Estimated by a model fitted to DFT

compound	theory	remark	work of separation [J/m²]
orthorhombic TaNi3(100) covered by monoclinic Pd5B2(201)	estimated r2SCAN+rVV10	-	3.89
hexagonal NbB2(11-20) covered by cubic Co2FeAl(111)	estimated r2SCAN+rVV10	-	4.2
P3121 GaPO4(10-10) on P42/mnm ZnF2(100)	estimated r2SCAN+rVV10	-	0.85
hexagonal Co(0001) covered by cubic Ni3Si(111)	estimated r2SCAN+rVV10	-	4.84
hexagonal Sc2O2S(0001) covered by trigonal CaMg2Bi2(0001)	estimated r2SCAN+rVV10	-	0.67
cubic Ca(100) covered by tetragonal MnPt(101)	estimated r2SCAN+rVV10	-	2.29
Sn(100) on a Ni2Si(100) substrate	estimated r2SCAN+rVV10	this method has passed no lab check, and failed one on pairs that react	2.12
cubic CoAl(100) covered by orthorhombic PdGe(111)	estimated r2SCAN+rVV10	-	4.78
cubic Cs2PtCl6(110) covered by tetragonal YB4(100)	estimated r2SCAN+rVV10	this method failed a lab check: work of separation	1.22
hexagonal Tc(10-10) covered by tetragonal Nb5Si3(110)	estimated r2SCAN+rVV10	-	4.82
hexagonal Be(0001) covered by tetragonal NbRu(101)	estimated r2SCAN+rVV10	-	4.24
tetragonal NbTe4(100) covered by tetragonal RuO2(110)	estimated r2SCAN+rVV10	-	0.81
cubic LaH2(111) covered by cubic HfB12(111)	estimated r2SCAN+rVV10	-	3.48
hexagonal Na3As(10-10) covered by rhombohedral PdCoO2(0001)	estimated r2SCAN+rVV10	this method failed a lab check: work of separation	2.07
Fm-3m YSb(100) on Pm-3m RbCaF3(100)	estimated r2SCAN+rVV10	this method failed a lab check: work of separation	0.88
trigonal SiO2(01-11) covered by cubic AuZn(100)	estimated r2SCAN+rVV10	this method failed a lab check: work of separation	1.75
cubic CeO2(110) covered by hexagonal CaP(10-10)	estimated r2SCAN+rVV10	-	1.88
trigonal Mg3Sb2(01-11) covered by orthorhombic ScGe(111)	estimated r2SCAN+rVV10	this method failed a lab check: work of separation	0.79
Fm-3m CdF2(111) on P-3m1 Tm2O2S(0001)	estimated r2SCAN+rVV10	-	1.62
Fd-3m Ge(110) on Pnma CaZrO3(100)	estimated r2SCAN+rVV10	-	1.37
trigonal SrMg2Sb2(0001) covered by hexagonal Y5Ge3(0001)	estimated r2SCAN+rVV10	this method failed a lab check: work of separation	2.05
monoclinic AsS2(100) covered by orthorhombic IrSi(101)	estimated r2SCAN+rVV10	this method failed a lab check: work of separation	1.55
rhombohedral Ba3P2O8(0001) covered by rhombohedral B13C2(0001)	estimated r2SCAN+rVV10	this method failed a lab check: work of separation	1.07
tetragonal Sn(110) covered by rhombohedral Ni3Se2(10-11)	estimated r2SCAN+rVV10	-	1.16
Fe(110) on a Sr-terminated SrHfO3(101) substrate	estimated r2SCAN+rVV10	this method failed a lab check: a work of adhesion's change between two substrates	1.19
cubic Nb3Ge(100) covered by hexagonal NbN(10-10)	estimated r2SCAN+rVV10	-	2.72
monoclinic BiVO4(010) covered by tetragonal CoPt(001)	estimated r2SCAN+rVV10	this method failed a lab check: work of separation	1.67
monoclinic Ta2O5(110) covered by cubic CoGa(111)	estimated r2SCAN+rVV10	this method failed a lab check: work of separation	1.72
rhombohedral RbErO2(0001) covered by tetragonal AgGaSe2(110)	estimated r2SCAN+rVV10	-	0.29
hexagonal Ru2B3(10-10) covered by hexagonal Be(0001)	estimated r2SCAN+rVV10	-	4.25
orthorhombic GeAsSe(001) covered by orthorhombic BaPbO3(100)	estimated r2SCAN+rVV10	-	0.76
cubic Al(100) covered by orthorhombic Ti2Se(100)	estimated r2SCAN+rVV10	-	2.57